Learned estimates of DFT results for known or invented materials (not first-principles results):

* tetragonal ZrIrCo₂ [P4/nmm, tetragonal]: ML-r²SCAN E_form -0.34 eV atom⁻¹
* monoclinic CuPtSnO₅ [P2₁/m, monoclinic]: ML-r2SCAN+U+rVV10 bulk elastic modulus 131 GPa
* orthorhombic ScInSi [Pnma, orthorhombic], (101) surface: an ML model of the study of adsorption in HSE06 (starting from r2SCAN's structures) E_ads of OH (HSE06) -1.38 eV
* monoclinic GaMoO₂(OH)₂ [P2₁, monoclinic]: ML-r2SCAN+U, with HSE06's ε∞ static dielectric constant 10.4
* hexagonal WMo₃Se₂S₆ [P6̄m2, hexagonal], V(S) center, under the most favorable growth conditions for the defect: ML-r2SCAN+rVV10 with HSE06 band edges (remark: further charges may be stable) formation energy with the Fermi level at midgap 1.89 eV
* Te₀.₇₇Sn₀.₂₃ glass: ML-r2SCAN+rVV10 (remark: a learned potential made the glass) Young's modulus E 22.4 GPa
* Li on GaN(000-1): ML-r²SCAN interface energy 0.09 J m⁻²
* Pt4GaCd3 [Pmmm], neutral Cd vacancy, Cd-rich: ML-r²SCAN defect formation enthalpy ΔH_f 1.23 eV
* Er₂Pt on a Ga₂AsSb(110) substrate: ML-r2SCAN with HSE06 band edges (remark: this method failed a lab check; 4f levels left out) n-type Schottky barrier height 0.01 eV
* silicon aluminum hafnium oxynitride glass (Si₀.₄₈Al₀.₃₉Hf₀.₁₃O₀.₆₂N₀.₇₉): ML-r2SCAN with HSE06's shift (remark: a learned potential made the glass; this method failed a lab check) predicted Tauc gap 4.20 eV
* orthorhombic TiRu₄Al₃ [Pmmm, orthorhombic]: ML-r²SCAN ħω_p 5.18 eV
* amorphous Si62Na23P9Al6 oxide: ML-r2SCAN+rVV10 (remark: a learned potential made the glass) Young's modulus E 54 GPa
* bilayer MgCl2 (group 164): ML-r2SCAN+rVV10 (remark: this method failed a lab check) interfacial work of separation 0.168 J m⁻²
* MgCu₃Cl₂(OH)₆ in bilayer form: ML-r2SCAN+rVV10 (remark: this method failed a lab check) interfacial work of separation 0.740 J m⁻²
* Hf2Ga3 on InAlAs2(001): ML-r²SCAN interface energy 0.59 J m⁻²
* TiN(001) on Ca-ended CaZrO3(010) (orthorhombic perovskite structure): ML-r2SCAN+rVV10 with HSE06 band edges n-type Schottky barrier height 0.92 eV
* orthorhombic BaBi₄Sn₄Se₁₅ [Cmc2₁, orthorhombic], (530) surface: ML-r²SCAN ionisation energy 5.46 eV
* trigonal Y₃Co₂Te₂ [P3̄m1, trigonal]: ML-r2SCAN+rVV10 bulk elastic modulus 70 GPa
* HoFeCo [Imma], (121) surface: ML-RPBE DFT (RPBE) adsorption energy for C* 1.16 eV
* triclinic FrZnBP₂O₈ [P1̄, triclinic]: ML-r²SCAN bulk elastic modulus 36.5 GPa
* triclinic Hg(PF₆)I [P1, triclinic]: ML-r2SCAN+rVV10 m_e* 0.63 m_0
* tetragonal MgCo₂GeTeS₃ [I4̄2m, tetragonal]: ML-r2SCAN+rVV10 bulk elastic modulus 62 GPa
* orthorhombic TaIrAl₂ [Pmn2₁, orthorhombic]: ML-r2SCAN+rVV10 E_form -0.66 eV atom⁻¹
* MgBeSe2 [Pna21]: ML-r2SCAN+rVV10, quasi-harmonic to first order average linear CTE at 300 K (r2SCAN) 7.1 ppm/°C